# Learned estimates of DFT results for real and hypothetical materials (not calculations)

When Ru(0001) deposited on WSi-terminated W5Si3(110) is calculated with ML-r2SCAN+rVV10 (remark: this method failed a lab check), the W_sep is 5.33 J/m².
When amorphous 55Ta2O5–32Bi2O3–13Sc2O3 (mol%) is calculated with ML-r2SCAN+rVV10 (remark: a learned potential made the glass), the Young's modulus E is 79 GPa.
When normal spinel MgIn2S4 (temperature: 300) is calculated with ML-r2SCAN, the average LTC at room temperature excluding isotope scattering, from r2SCAN Boltzmann transport calculations is 6.6 W m-1 K-1.
When I4/mmm In(110) on P63/mmc BN(0001), fit 2 is calculated with ML-r2SCAN+rVV10 (remark: this method failed a lab check), the W_sep is 0.31 J/m².